Calculated results with some random noise added

When the +3 state of interstitially diffusing B in Y3Al5O12 (garnet) is calculated with approximate r2SCAN, the migration barrier (in all three dimensions) is 0.91 eV.

When the 0 state of C(O) diffusing via V(O) in BeO (space group P63mc) (wurtzite) is calculated with approximate r2SCAN, the diffusion barrier (within the (0 0 1) plane) is 3.51 eV.

When the +3 state of mobile interstitial Co in rutile GeO2 is calculated with approximate r2SCAN (remark: At the highest saddle the closed shell isn't the lowest electronic state; If the spin changes on the way, to 4 unpaired electrons, the barrier in r2SCAN in the smaller cell could be as low as 1.75 eV; If the spin changes on the way, to 2 unpaired electrons, the barrier in r2SCAN could be as low as 1.59 eV; If the spin changes on the way, to 2 unpaired electrons, the barrier in HSE06 could be as low as 1.46 eV), the hopping barrier for long-range diffusion (along [1 -1 0]) is 3.42 eV.

We ran approximate r2SCAN on the 0 state of Mn in interstitial configuration in SiGe, ordered as zinc blende (the real alloy is random) (unpaired electrons: 3) and found that its migration enthalpy (in all three dimensions) is 0.4 eV.

When interstitial Hf atoms with charge +1 in zinc-blende GaAs (unpaired electrons: 3) is calculated with approximate HSE06 (remark: The search reached its limit of time before it had tried every likely hop, so a lower path is likelier than usual; If the spin changes on the way, to 1 unpaired electrons, the barrier in r2SCAN could be as low as 0.88 eV), the kinetic barrier to long-range diffusion (in all three dimensions) is 2.12 eV.

When vacancy-assisted Y on Sn sites (with V_Sn) carrying total charge -5 in rutile SnO2 is calculated with approximate HSE06 (remark: r2SCAN's barrier changed by -0.40 eV from the smaller supercell to the larger, so it may not be converged in the cell's size; The guest and the vacancy have formal charges of one sign, so they may repel, and be kept together only by the definition), the migration enthalpy (in all three dimensions) is 2.18 eV.

We ran approximate HSE06 on diffusing Ga interstitials in the +1 charge state in ZnSe (space group F-43m) (zinc-blende) and found that its migration enthalpy (in all three dimensions) is 0.5 eV.

We ran approximate HSE06 on diffusing Ar interstitials [0] in zinc-blende AlAs and found that its long-range migration barrier (in all three dimensions) is 1.12 eV.

When diffusing As interstitials with charge +3 in β-Ga2O3 is calculated with approximate r2SCAN, the migration energy (along [0 1 0]) is 0.76 eV.

We ran approximate r2SCAN on Re_Pt bound to a nearest-neighbour Pt vacancy in Pt (fcc) and found that its migration energy (in all three dimensions) is 2.77 eV.

When the 0 state of interstitial Ni in YOF (space group R-3m) (rhombohedral) is calculated with approximate r2SCAN, the migration barrier (within the (0 0 1) plane) is 0.61 eV.

We ran approximate HSE06 on Sc hopping via vacancies in CdTe (space group F-43m) (zinc-blende, on Cd's site, paired with a vacancy of Cd, charge -1) and found that its migration enthalpy (in all three dimensions) is 1.22 eV.

When Ge_i^0 in ZrSiO4 (zircon-type) is calculated with approximate HSE06, the kinetic barrier to long-range diffusion (along [0 0 1]) is 0.51 eV.

We ran approximate HSE06 on migration of interstitial Co in Si2N2O (space group Cmc21) (orthorhombic, charge 0, unpaired electrons: 1) and found that its migration barrier (along [0 0 1]) is 0.79 eV.

We ran approximate HSE06 on Ta_Hf bound to a nearest-neighbour Hf vacancy in the -3 charge state in HfO2 (monoclinic) and found that its hopping barrier for long-range diffusion (along [0 0 1]) is 3.7 eV.

We ran approximate r2SCAN on Fe in interstitial configuration, q = +3 in Sc2O3 (space group Ia-3) (bixbyite, unpaired electrons: 5) and found that its activation energy for migration (in all three dimensions) is 1.17 eV.